- YZn11Ge (space group C2/m, No. 12): ML-DFT (r2SCAN) formation energy per atom -0.15 eV per atom